# Predictions of a model fitted to DFT for possibly hypothetical materials

a-Bi2O3-TiO2 (molar ratio 46:54); ML-r2SCAN+rVV10 (remark: a learned potential made the glass); formation energy -2.2 eV/atom
amorphous In45Zn43Sn12 oxide; ML-r2SCAN+rVV10 (remark: a learned potential made the glass); formation energy -1.7 eV/atom
Al54Nb26Hf12Pd8 metallic glass; ML-r2SCAN meta-GGA (remark: a learned potential made the glass); formation energy -0.2 eV/atom
Fe88Y7Ta5 metallic glass; ML-r2SCAN meta-GGA (remark: a learned potential made the glass); formation energy 0.1 eV/atom
a-B0.39N0.41H0.2 (ρ = 2.618 g/cm³); ML-r2SCAN+rVV10 (remark: a learned potential made the glass); formation energy -0.7 eV/atom
a-In2O3-SnO2-SiO2 (molar ratio 65.3:18.2:16.5); ML-r2SCAN+rVV10 (remark: a learned potential made the glass); formation energy -1.9 eV/atom
a-GeO2-B2O3-Al2O3-Bi2O3 (molar ratio 56.1:23:13.7:7.2); ML-r2SCAN+rVV10 (remark: a learned potential made the glass); formation energy -2.2 eV/atom
a-HfO2-Y2O3-La2O3-Sc2O3 (molar ratio 75.8:13:5.6:5.6); ML-r2SCAN+rVV10 (remark: a learned potential made the glass); formation energy -3.8 eV/atom
amorphous Se71Hf23La6 oxide; ML-r2SCAN+rVV10 (remark: a learned potential made the glass); formation energy -1.8 eV/atom
amorphous Si96W4 oxynitride with 49% N; ML-r2SCAN+rVV10 (remark: a learned potential made the glass); formation energy -1.9 eV/atom
amorphous Fe61P20Co19; ML-r2SCAN meta-GGA (remark: a learned potential made the glass); formation energy -0.1 eV/atom
amorphous Ga80Sn20 oxide; ML-r2SCAN+rVV10 (remark: a learned potential made the glass); formation energy -1.9 eV/atom